Estimated by a model fitted to DFT

[surrogate r2SCAN+rVV10] CoGa3(111) (P42/mnm) grown on YGe(010) (Cmcm): work of separation (WoS) = 2.17 J m⁻²
[surrogate r2SCAN+rVV10] Ag2MoO4(110) (Fd-3m) grown on Mg2Si(110) (Fm-3m): work of separation (WoS) = 1.74 J m⁻²
[surrogate r2SCAN+rVV10] P42/mmc PtS(112) on P42/mnm SnO2(100): work of separation (WoS) = 0.88 J m⁻²
[surrogate r2SCAN+rVV10] Zr(0001) (P63/mmc) grown on YAg(111) (Pm-3m): work of separation (WoS) = 2.48 J m⁻²
[surrogate r2SCAN+rVV10] B-terminated W2B(001) (CuAl2 type)/Rh(111) interface (remark: this method has passed no lab check, and failed one on pairs that react): interfacial cleavage energy = 4.95 J m⁻²
[surrogate r2SCAN+rVV10] K2PtS2(011) (Immm) grown on LiI(100) (Fm-3m): work of separation (WoS) = 0.25 J m⁻²
[surrogate r2SCAN+rVV10] NbP(103) (I41md) grown on AuZn(110) (Pm-3m): work of separation (WoS) = 1.85 J m⁻²
[surrogate r2SCAN+rVV10] Al-terminated Ti2AlN(0001) (211 MAX type)/Al(111) interface (remark: this method has passed no lab check, and failed one on pairs that react): interfacial cleavage energy = 2.13 J m⁻²